Estimates from a network trained on simulations for possibly hypothetical materials.

When BaCr2Fe2Sb12 [R3m] is calculated with ML-DFT-r2SCAN, the Fermi-level spin polarization magnitude is 2.0 %.
We ran ML-DFT-r2SCAN on Li3TbTe3 [R-3] and found that its energy offset of the second conduction band from the first is 0.09 eV.
When ZrCuAs2 [P-3m1] is calculated with ML-DFT-r2SCAN, the bulk modulus (K) is 108 GPa.
When Mg7Sc3 [C2/m] is calculated with ML-DFT-r2SCAN, the bandwidth of hyperbolic dispersion is 0.000 eV.